Estimates for ideal, clean interfaces

estimated r2SCAN+rVV10 gives a Pb(111) coating on CrB-type YSi(111) (remark: this method has passed no lab check, and failed one on pairs that react) a work of separation (WoS) of 1.2 J m⁻².
estimated r2SCAN+rVV10 gives aragonite-type LaBO3(101) on HfO2(001) [Pbca] a work of interfacial separation of 1.3 J m⁻².
estimated r2SCAN+rVV10 gives R-3m Sb(01-15) on Fm-3m K2Pt(110) (remark: this method failed a lab check: work of separation) a work of interfacial separation of 0.9 J m⁻².
estimated r2SCAN+rVV10 predicts that P21/m Pt6Si5(001) on P-3m1 HfTe2(0001) has a work of interfacial separation of 0.8 J m⁻².
estimated r2SCAN+rVV10 predicts that cubic HfRu(100) on hexagonal MnSb(10-10) has a work of interfacial separation of 2.9 J m⁻².
estimated r2SCAN+rVV10 gives hexagonal Zr(10-10) on monoclinic ZnWO4(010) (remark: this method failed a lab check: work of separation) a work of interfacial separation of 2.5 J m⁻².
estimated r2SCAN+rVV10 predicts that hexagonal HfB2(11-20) on cubic BeSe(110) (remark: this method failed a lab check: work of separation) has a work of interfacial separation of 1.7 J m⁻².
estimated r2SCAN+rVV10 gives MAX-phase V2GaC(0001) on tetragonal Sn(101) a work of interfacial separation of 3.3 J m⁻².
estimated r2SCAN+rVV10 predicts that C15 ScNi2(100) on CsCl-type YbIn(100) has a work of interfacial separation of 2.7 J m⁻².
estimated r2SCAN+rVV10 predicts that tetragonal SnO2(101) on wurtzite-derived Mg2PN3(100) has a work of interfacial separation of 2.4 J m⁻².
estimated r2SCAN+rVV10 predicts that MoSi2-type TaNi2(001) on hexagonal TaB2(10-12) has a work of interfacial separation of 5.1 J m⁻².
estimated r2SCAN+rVV10 gives P-3m1 SrMg2Sb2(0001) on R-3c AlF3(0001) a work of interfacial separation of 1 J m⁻².